Properties predicted by machine learning (not simulated directly):

Calculations on RbNa2P in Pmmn with ML-r²SCAN+rVV10 yield a c-axis hole effective mass of 8 m₀.
With ML-DFT (r2SCAN), we obtain for Cu2Te2O5Br2 in I4/mmm a c-axis hole effective mass of 4 m₀.
With ML-DFT (r2SCAN), we obtain for LuYO3 in R-3 a c-axis hole effective mass of 4 m₀.
Calculations on CsAgYBr5 in C2/c with ML-r²SCAN+rVV10 yield a c-axis hole effective mass of 1.9 m₀.
Calculations on KRb2Ba6Cd6Sb9 in P-4 with ML-r²SCAN+rVV10 yield a c-axis hole effective mass of 1.0 m₀.
Calculations on KNaPtCl4 in P21 with ML-r²SCAN+rVV10 yield a c-axis hole effective mass of 6 m₀.
Calculations on Rb2PdSe3O12 in P-31m with ML-DFT (r2SCAN) yield a c-axis hole effective mass of 13 m₀.
With ML-DFT (r2SCAN), we obtain for Ba4Ca8H18O3 in P-1 a c-axis hole effective mass of 2.5 m₀.
Calculations on LaAuTeS in Pbca with ML-r²SCAN+rVV10 yield a c-axis hole effective mass of 1.1 m₀.
Calculations on RbAlAsO2F5 in P-1 with ML-DFT (r2SCAN) yield a c-axis hole effective mass of 8 m₀.
Calculations on Si65RuC in R3 with ML-DFT (r2SCAN) yield a c-axis hole effective mass of 1.2 m₀.
With ML-DFT (r2SCAN), we obtain for Ca3MoO5Cl2 in Pnma a c-axis hole effective mass of 4 m₀.
Calculations on Cs3WF7 in P4/mbm with ML-r²SCAN+U yield a c-axis hole effective mass of 14 m₀.
With ML-DFT (r2SCAN), we obtain for CaNb6O16 in Amm2 a c-axis hole effective mass of 2.9 m₀.
Calculations on Cu5YS4 in Immm with ML-DFT (r2SCAN) yield a c-axis hole effective mass of 2.0 m₀.
With ML-r²SCAN+rVV10, we obtain for Ba2Ag2AsP in P-6m2 a c-axis hole effective mass of 1.2 m₀.
Calculations on CsTa2NbAs5ClO16 in P-1 with ML-DFT (r2SCAN) yield a c-axis hole effective mass of 7 m₀.
Calculations on Cs3RbZn2H8 in C2/c with ML-DFT (r2SCAN) yield a c-axis hole effective mass of 1.7 m₀.
Calculations on Rb2CuBr2Cl2 in Cmce with ML-r²SCAN+rVV10 yield a c-axis hole effective mass of 1.3 m₀.
With ML-r²SCAN+rVV10, we obtain for Ni2SiSe4 in Pnma a c-axis hole effective mass of 2.3 m₀.
With ML-r²SCAN+rVV10, we obtain for PaHS2 in R3m a c-axis hole effective mass of 1.4 m₀.
Calculations on C3H4CrO5 in Pc with ML-r²SCAN+U+rVV10 yield a c-axis hole effective mass of 14 m₀.
With ML-r²SCAN+U, we obtain for Tl2VN(P2N7) in Pnma a c-axis hole effective mass of 5 m₀.
With ML-r²SCAN+rVV10, we obtain for Ca3GeH2 in Cmcm a c-axis hole effective mass of 0.8 m₀.